Estimated by a model fitted to DFT

| Compound | Method | Remark | Work of separation [J/m²] |
|---|---|---|---|
| NbRu(101) on top of tantalum nitride (112̄0) (P6̄m2) | ML-predicted r²SCAN+rVV10 | - | 4.23 |
| Pm-3m LaCd(100) on R-3m RbHoS2(11-20) | ML-predicted r²SCAN+rVV10 | this method failed a lab check: work of separation | 1.23 |
| tantalum digermanide (101̄1) on top of Ru₂Si(100) | ML-predicted r²SCAN+rVV10 | - | 4.55 |
| lead(111) coating on barium sulfate (100) | ML-predicted r²SCAN+rVV10 | this method failed a lab check: a work of adhesion's change between two substrates | 0.37 |
| Mo₂GaC(0001) on top of Zr₅Al₃C(0001) | ML-predicted r²SCAN+rVV10 | - | 4.58 |
| lanthanum gallate (100) on top of lithium sulfide (110) | ML-predicted r²SCAN+rVV10 | - | 1.51 |
| Pt₃Te₄(0001) on top of Y₃Ge₄(001) | ML-predicted r²SCAN+rVV10 | - | 1.12 |
| tantalum arsenide (103) on top of magnesium(101̄0) | ML-predicted r²SCAN+rVV10 | - | 1.5 |
| SrBi₂O₄(100) on top of Cu₂ZnSiTe₄(110) | ML-predicted r²SCAN+rVV10 | - | 0.45 |
| F-43m SiGe(110) on P-3m1 Mg3Sb2(0001) | ML-predicted r²SCAN+rVV10 | - | 1.14 |
| thorium tetrachloride (001) on top of sodium bromide (100) | ML-predicted r²SCAN+rVV10 | - | 0.26 |
| Ce(001) on MgCO3(10−14) (calcite structure) | ML-predicted r²SCAN+rVV10 | this method failed a lab check: a work of adhesion's change between two substrates | 0.64 |
| terbium vanadate (100) on top of barium hexafluorosilicate (112̄0) | ML-predicted r²SCAN+rVV10 | - | 0.48 |
| protactinium(101) on top of LaRu₂(110) | ML-predicted r²SCAN+rVV10 | - | 5.12 |
| dihafnium silicide (101) on top of niobium phosphide (001) | ML-predicted r²SCAN+rVV10 | - | 4.28 |
| R-3m SrSn2As2(0001) on Fd-3m LuIr2(100) | ML-predicted r²SCAN+rVV10 | - | 1.98 |